Sr2P2S7 (space group P-1), (001) surface, from the bulk band edges
functional: ML-HSE06 hybrid DFT
ionization potential (IP): 6.62 eV

Li$_2$UO$_4$ (lithium uranate) (space group Pbam, No. 55), (1 0 1)-oriented surface, from the bulk band edges
functional: ML-r2SCAN meta-GGA
ionization potential (IP): 6.21 eV